ML-r2SCAN with HSE06 band edges gives the P interstitial in tetragonal KBH₄ (at the chemical potential limit most favorable to the defect) (remark: further charges may be stable) a defect formation energy with E_F halfway between the VBM and CBM of 3.77 eV.
ML-r2SCAN+rVV10 with HSE06 band edges gives I4/mmm NbPd3(001) on Fm-3m CdO(100) (remark: this method failed a lab check) an n-type Schottky barrier of -1.07 eV.
ML-DFT-r2SCAN gives a (0001) slab of ScKS₂ (P6₃/mmc) a VBM depth below vacuum of 1.60 eV.
ML-r2SCAN and HSE06 predicts that AgBaF4 (P21/c) has an electronic dielectric constant of 2.59.
ML-r2SCAN+rVV10 predicts that melt-quenched amorphous Si₀.₆W₀.₂₃Na₀.₁₇O₁.₉₈ (remark: a learned potential made the glass) has a Young's modulus of elasticity of 45.8 GPa.
ML-r2SCAN+rVV10 predicts that a film of Fm3̄m NbC(100) on Fm3̄m BaSe(100) (remark: this method failed a lab check) has an ideal work of separation (W_sep) of 0.65 J/m^2.
ML-DFT-r2SCAN gives Zn₇Ni₄La₃ (C2/m) a resistivity ρ at 300 K of 61 uOhm cm.
ML-r2SCAN+rVV10 with HSE06 band edges predicts that the Al(110)/single-layer MoSi₂N₄ junction (remark: this method failed a lab check) has an n-type Schottky barrier of 0.23 eV.
an ML model of a dielectric-dependent hybrid + SOC predicts that β-Al0.5In0.25Ga1.25O3/β-Al1.5Ga0.5O3 on β-AlIn0.25Ga0.75O3(001) (remark: this method failed a lab check) has a valence band step from the second layer to the first layer of 0.36 eV.
ML-DFT-r2SCAN gives Sr₅Ba (C2/m) a heat of formation of 0.03 eV/atom.
ML-r2SCAN+D4 gives GaBr (Cmcm) a modulus of rigidity of 9.6 GPa.
ML-r2SCAN with HSE06 band edges gives a Sr atom occupying a Hg lattice site in HgMgSi₂P₄ (I4̄) (at the chemical potential limit most favorable to the defect) (remark: further charges may be stable) a defect formation energy with E_F halfway between the VBM and CBM of 1.70 eV.
ML-r2SCAN+rVV10 predicts that a film of Fd3̄m Ti₂C(111) on P2₁/c Ca₃WO₆(001) (remark: this method failed a lab check) has an ideal work of separation (W_sep) of 3.12 J/m^2.
ML-DFT-r2SCAN predicts that a (001) slab of Ta₃LaZn₂O₁₁ (Immm) (from the bulk band edges) has a VBM depth below vacuum of 6.95 eV.
ML-DFT-r2SCAN predicts that AgSb₂ (Pa3̄) has an average linear thermal expansivity at T = 300 K of 14.3 ×10⁻⁶ K⁻¹.
ML-DFT-r2SCAN gives Te₆VAl₅ (P2/m) an estimated bandgap of 0.43 eV.
an ML model of a learned potential predicts that amorphous Ge12Mg14Sb4Se49S21 has a mass density of 3.66 g/cc.
ML-DFT-r2SCAN gives orthorhombic perovskite GaSmO₃ an electronic dielectric constant of 4.35.
ML-DFT-r2SCAN gives melt-quenched amorphous Sc₀.₉₃Sn₀.₀₇O₁.₅₃ (remark: a learned potential made the glass) a zero-frequency dielectric constant of 19.9.
ML-r2SCAN+rVV10 predicts that Ni(111) on O-ended PdCoO2(0001) (delafossite structure) (remark: this method failed a lab check) has a separation work of 3.36 J/m^2.
ML-DFT-HSE06 gives melt-quenched amorphous silicon titanium oxynitride (Ti/(Si+Ti) = 0.28, N/(N+O) = 0.34) (remark: a learned potential made the glass) an estimated energy gap including band tails of 3.01 eV.
ML-DFT-r2SCAN gives a (103) slab of Tl₂Rh₄Mg₃H (I4/mmm) a γ_surf of 1.16 J/m^2.
ML-DFT-PBEsol predicts that the (203) surface of TaV3N (Pnma) has a γ_surf of 3.06 J/m^2.
ML-DFT-r2SCAN gives Mo₂InN₃ (P3̄m1) an estimated bandgap of 0.00 eV.
ML-DFT-r2SCAN gives KAgZrTe3 (P21/m) a low-frequency dielectric constant of 20.3.
ML-DFT-r2SCAN predicts that Pt₅RhZr₂ (Pbam) has a resistivity ρ at 300 K of 16.0 uOhm cm.
ML-DFT-r2SCAN predicts that Sb solute in Ni at 700 K has a segregation free energy at grain boundaries (ΔF_seg) of -0.73 eV.
ML-r2SCAN+rVV10 gives LaZrSbO6 (P312) a modulus of rigidity of 56 GPa.
ML-DFT-r2SCAN predicts that ScZn on Si(111), with segregated Bi has an interface energy of 0.27 J/m^2.
ML-r2SCAN+rVV10 gives Ca2Ga2GeP2N8 (Pmn21) a modulus of rigidity of 79 GPa.
ML-DFT-r2SCAN gives Pt₁₅TcCu₄Zr₂Ca₆ (I4/mmm) a compression modulus of 141 GPa.
ML-r2SCAN+rVV10 with HSE06 band edges gives a Li atom occupying a Cd lattice site in Zn₄CdTe₄S (Imm2) (remark: further charges may be stable) a (0/-) defect level above the top of the valence band of 0.03 eV.